Predictions of a model fitted to DFT for real and hypothetical materials:

With ML-r2SCAN meta-GGA, we obtain for one copper and one zinc atom with their lattice sites swapped in Zn₄Cu₂Sr₃ [C2/m] (charge: 0) an energy to exchange two nearby atoms of 0.0 eV.